- triclinic Sr$_2$Ac$_2$Se$_5$ (space group P-1): ML-r2SCAN predicted smallest valence-to-conduction band separation at the same k-point 2.53 eV
- orthorhombic La$_{14}$Sc$_2$Se$_{21}$S$_3$ (space group Pcca): ML-r2SCAN predicted smallest valence-to-conduction band separation at the same k-point 0.95 eV
- monoclinic Sr$_3$NdO$_5$ (space group P2$_1$/c): ML-r2SCAN (remark: 4f levels left out) predicted smallest valence-to-conduction band separation at the same k-point 1.88 eV
- monoclinic BaSrGaSiN (space group P2$_1$/m): ML-HSE06 predicted smallest valence-to-conduction band separation at the same k-point 0.74 eV
- SrFe4O7 (space group P63/m): ML-PBE0 predicted smallest valence-to-conduction band separation at the same k-point 3.91 eV
- LiCoTiO4 (space group C2): ML-r2SCAN+U predicted smallest valence-to-conduction band separation at the same k-point 2.32 eV
- triclinic C$_2$H$_{13}$AsO$_{12}$Se$_2$U (space group P-1): ML-HSE06 predicted smallest valence-to-conduction band separation at the same k-point 4.55 eV
- SrCaCuO3 (space group C2/m): ML-r2SCAN predicted smallest valence-to-conduction band separation at the same k-point 1.46 eV
- pyrochlore Er$_2$Sn$_2$O$_7$: ML-r2SCAN (remark: 4f levels left out) predicted smallest valence-to-conduction band separation at the same k-point 3.58 eV
- hexagonal Rb$_2$Mo$_3$O$_9$(SO$_3$) (space group P6$_3$): ML-r2SCAN predicted smallest valence-to-conduction band separation at the same k-point 2.76 eV
- triclinic C$_{12}$H$_{10}$LiISi$_4$ (space group P-1): ML-r2SCAN+rVV10 predicted smallest valence-to-conduction band separation at the same k-point 3.09 eV
- orthorhombic CsTlO$_2$ (space group Cmcm): ML-r2SCAN+rVV10 predicted smallest valence-to-conduction band separation at the same k-point 1.50 eV